Estimates, from a fitted model

For each compound: ML-estimated C_11 [GPa]; ML-estimated atomic volume [Å³/atom]; ML-estimated bulk modulus B [GPa]; ML-estimated heat of formation [eV atom⁻¹]
Fe0.89Pt0.11 210 12.6 161 -0.06
H1.9F0.1 2.8 11.7 1.65 -0.05
BNbV 460 12.1 237 -0.62
TbNi2H2N 230 9.8 134 -0.62
Zr0.92Se0.08 150 23 95 -0.32
lithium chlorate 52 12.7 27.4 -0.78
potassium calcium fluoride 110 16.8 50 -3.74
Tl0.195Li0.585MnO2 190 10.4 125 -1.96
NiIn4Sm2Ge2 120 22 77 -0.60
Ni2LuB2N 320 10.3 207 -0.77
Nd0.88Y0.12 55 34 33.3 -0.05
NaP2 49 22 27.1 -0.40
CPt 280 11.7 234 0.29
Cu2CrAl 140 13.1 116 -0.11
Na3Sn 34 29 19.6 -0.24
Cs3NaCr2O8 52 19.1 28.1 -2.10
AuPt 310 15.8 227 0.03
Sc5Cu 100 22 60 -0.13
PrRbF4 90 16.6 55 -3.96
PbHgSeS 58 26 36.2 -0.35
Eu0.5Sr0.5O 170 17.0 96 -3.15
Cl5SiB2 16 25 8.0 -0.99
Fe0.14S0.86 43 22 17.6 -0.18
Ne0.94Si0.06 3.9 17.2 2.57 -1.50
CsKCl2 38 35 17.1 -2.28
TlH (Fm-3m, No. 225) 36 18.8 21.1 0.23
Rb0.94Cs0.06Br 33 41 14.1 -2.02
Ba5MnCo4 35 35 18.1 0.12
Pd2Zn3Si 210 14.4 138 -0.48
PdCo2 280 12.4 189 -0.02
Ni2MgB2C 290 9.7 171 -0.24
Pt4Zn8Sc16Ba17O57 210 13.8 135 -3.01